Estimates for ideal, clean interfaces

Calculations on P63/mcm Zr5Ge3(10-10) on F-43m YNiSb(110) with ML-estimated r2SCAN+rVV10 (remark: this method failed a lab check: work of separation) yield a W_sep of 2.78 J/m^2.
With ML-estimated r2SCAN+rVV10, we obtain for SrMoO₃ (110) covered by Ce (001) (remark: this method has passed no lab check, and failed one on pairs that react) a W_sep of 2.89 J/m^2.
Calculations on rhombohedral InSe (0001)/RbSmO₂ (10-11) with ML-estimated r2SCAN+rVV10 yield a W_sep of 0.27 J/m^2.
Calculations on Au (111)/Nb₃Si (100) with ML-estimated r2SCAN+rVV10 yield a W_sep of 3.45 J/m^2.
Calculations on TaAs₂ (20-1)/Ac₂O₃ (0001) with ML-estimated r2SCAN+rVV10 (remark: this method failed a lab check: work of separation) yield a W_sep of 1.36 J/m^2.
Calculations on hexagonal C (0001)/SrCaSn (001) with ML-estimated r2SCAN+rVV10 (remark: this method failed a lab check: work of separation) yield a W_sep of 0.57 J/m^2.
With ML-estimated r2SCAN+rVV10, we obtain for Ir (100)/TiSb₂ (101) a W_sep of 4.2 J/m^2.
With ML-estimated r2SCAN+rVV10, we obtain for CsF (100)/ZnSe (100) a W_sep of 0.37 J/m^2.
Calculations on Pbam Ru5Si3(010) on P63/mmc Ta2AlC(0001) with ML-estimated r2SCAN+rVV10 yield a W_sep of 5.41 J/m^2.
With ML-estimated r2SCAN+rVV10, we obtain for P63/mmc Ti(0001) on Pm-3m NbO(100) a W_sep of 4.36 J/m^2.
With ML-estimated r2SCAN+rVV10, we obtain for Im-3m Na(100) on Pm-3m PdCu3(100) a W_sep of 1.43 J/m^2.
Calculations on Fm-3m Rh2P(100) on C2/m Pt3Si(110) with ML-estimated r2SCAN+rVV10 yield a W_sep of 4.07 J/m^2.